At the ML-r2SCAN+rVV10 level, LaPd2In2 (space group P2_1/m) shows a formation energy from the elements of -0.77 eV/atom.
At the ML-DFT-HSE06 level, Ba3Lu2O5F2 (space group I4/mmm) shows a predicted E_g of 5.05 eV.
At the ML-r2SCAN+U on a learned potential's paths level, V_{La} migration in LaNbO3 (space group P2_1/c) (ion charge: 3, path: the easiest) shows a migration energy of 2.51 eV.
At the ML-r2SCAN+rVV10 level, KEuAsSe3(110) (space group P2_1/c) shows an E_surf of 0.38 J m⁻².